Estimates, from a fitted model

For each compound: ML-estimated thermal conductivity κ [W/(cm K)]; ML-estimated ΔH_f [eV/atom]
KAg5Te3: 0.00210, -0.33
Zr0.9Hf0.1Br3.23: 0.0093, -1.62
Ge0.86Au0.14 (Fd-3m): 0.128, 0.04
CrAs2 (chromium diarsenide): 0.064, -0.22
Cd2Ge: 0.121, 0.01
Sn2Mo3GdRbO14: 0.0266, -2.26
CuZnO2: 0.064, -1.27
InAl: 1.23, 0.02
Li5RbO3: 0.0331, -1.88
CsNd(WO4)2: 0.0221, -2.69
Hg0.95Zn0.05Te: 0.0118, -0.17
NdSbSe2O: 0.0147, -1.73
PbNa4Cl6: 0.0073, -1.80
KLi3Se2: 0.0333, -1.43
Zn7CuO8: 0.118, -1.68
BiNd2O7Ta: 0.0103, -3.03
GeC (P63mc): 4.43, 0.12
InRb3P2: 0.0109, -0.50
BiFeK (#129): 0.0244, -0.11
Ce7O8N4: 0.0440, -3.07
As0.08Sb0.92Br3 (#62): 0.00434, -0.62
Dy2S3O12: 0.0270, -2.39
LuDyO3: 0.0304, -3.88
Ti0.8Mn0.2O2: 0.0381, -2.99
LaNb0.02Sb0.98Se2O: 0.0136, -1.79
WYSb: 0.090, -0.50
TiGa2BaTe6: 0.0052, -0.88
SiBa3F10: 0.0154, -4.02
Nb3La7Ge2Te3O19: 0.0160, -3.00
Lu3GdO6: 0.051, -3.86
LiY0.61Gd0.39F4: 0.0385, -4.05
EuCr2Se4: 0.0164, -1.15